Surrogate-model predictions

estimated r2SCAN meta-GGA predicts that interstitial Ge (Geᵢ) diffusion in wurtzite beryllium monoxide (space group P6₃mc, #186) (doubly positive) has a migration barrier of 1.64 eV.
ML-estimated r2SCAN meta-GGA predicts that migration of the Mo_Au–V_Au pair in gold has a migration barrier of 1.09 eV.